Values estimated by a neural network for real and hypothetical materials (not first-principles results):

ML-r2SCAN run on trigonal TiLaSbO6 (P-31c) (remark: without LO-TO splitting) finished: highest optical phonon frequency at Γ = 703 cm⁻¹
ML-r2SCAN run on monoclinic Y4LiRbGe4O15 (P21/c) (remark: without LO-TO splitting) finished: highest optical phonon frequency at Γ = 883 cm⁻¹